| compound | symmetry | case | method | remark | result |
|---|---|---|---|---|---|
| HfCu6Ni2Pd3Pt | P4/n, no. 85 | - | ML-r2SCAN | - | shear modulus 60 GPa |
| RbNi(CN)2Cl | I4/mmm, no. 139 | - | ML-r2SCAN0 | - | formation energy -0.5 eV/atom |
| amorphous Hf78Ti22 oxide | - | - | ML-r2SCAN+rVV10 | a learned potential made the glass | density 8.4 g/cm³ |
| SmPd2Pb | Fm-3m | (100) surface | ML-r2SCAN | - | work function 4.0 eV |
| CaY2TiO6 | R3, no. 146 | Y_Ti | ML-HSE06 | further charges may be stable | transition level above valence band (0/-1) 0.7 eV |
| Ru3Sb4As3 | Im-3m | (332) surface | ML-r2SCAN | - | work function 4.6 eV |
| ScB2–GaAs(100) interface | - | - | ML-r2SCAN | - | interface energy 0.9 J/m² |
| single-layer ZrS3 contacted by Ca2N | - | - | ML-r2SCAN+rVV10 | - | unrelaxed work of separation 3.2 J/m² |
| Ga8SbAs7 | F-43m, no. 216 | Br_i | an ML model of the study of a defect (r2SCAN, against HSE06's band edges) | further charges may be stable | defect's formation energy in mid-gap, under the growth that favours it 3.7 eV |
| (101) LaRu10Zn2 surface | Fmmm, no. 69 | - | ML-r2SCAN | - | surface energy 2.1 J/m2 |
| Ba3V9Zn3Ge | Pmmm, no. 47 | neutral Va_Zn, zinc-rich environment | ML-r2SCAN+rVV10 | - | formation energy 1.8 eV |
| H18C32NClO12 | C2/c, no. 15 | - | ML-r2SCAN | without LO-TO splitting | highest zone-center phonon frequency 3291 cm-1 |